Surrogate-model predictions

ML-predicted r2SCAN+rVV10 gives C(0001) (P6_3/mmc) on Ti3AlN(100) (Pm-3m) an interfacial work of separation of 0.8 J m-2.
ML-predicted r2SCAN+rVV10 predicts that Pmmn CuTe(001) on Pnma PdSi(101) has an interfacial work of separation of 0.8 J m-2.
ML-predicted r2SCAN+rVV10 predicts that LaMg(110) (Pm-3m) on TiN(100) (Fm-3m) has an interfacial work of separation of 1.6 J m-2.
ML-predicted r2SCAN+rVV10 gives LiO(10-12) (P6_3/mmc) on CuCrO2(11-20) (R-3m) an interfacial work of separation of 2 J m-2.
ML-predicted r2SCAN+rVV10 gives Co2Al9(101) (P2_1/c) on GaSe(0001) (P6_3/mmc) (remark: this method failed a lab check: work of separation) an interfacial work of separation of 0.6 J m-2.
ML-predicted r2SCAN+rVV10 gives Ru(0001) on B-ended Mo2B(001) (CuAl2 structure) (remark: this method has passed no lab check, and failed one on pairs that react) an interfacial work of separation of 5.1 J m-2.
ML-predicted r2SCAN+rVV10 gives P21/c NdSe2(100) on Fm-3m HfO2(111) an interfacial work of separation of 0.7 J m-2.
ML-predicted r2SCAN+rVV10 predicts that P6/mmm TiB2(0001) on Pnma YAlO3(110) (remark: this method failed a lab check: work of separation) has an interfacial work of separation of 2.6 J m-2.
ML-predicted r2SCAN+rVV10 gives SnO2(100) (P4_2/mnm) on Ba3V2O8(01-12) (R-3m) an interfacial work of separation of 1.1 J m-2.
ML-predicted r2SCAN+rVV10 predicts that NbPd3(101) (I4/mmm) on ScS(100) (Fm-3m) has an interfacial work of separation of 2 J m-2.
ML-predicted r2SCAN+rVV10 predicts that NbB(010) (Cmcm) on Ti8C5(0001) (R-3m) has an interfacial work of separation of 5.1 J m-2.
ML-predicted r2SCAN+rVV10 gives NiSi(111) (Pnma) on SrS2(001) (I4/mcm) (remark: this method failed a lab check: work of separation) an interfacial work of separation of 2.1 J m-2.